Calculated results with some random noise added

## monoclinic HfO2 [P21/c], N on O's site next to Sn on Hf's site
approximate DFT-HSE06 results
remark: the host may rearrange around N_O–Sn_Hf(+5); N_O(+5) may not be converged
complex binding energy for N_O⁺⁵ + Sn_Hf⁰ ⇌ (N_O-Sn_Hf)⁺⁵ (energy released on pairing): -0.17 eV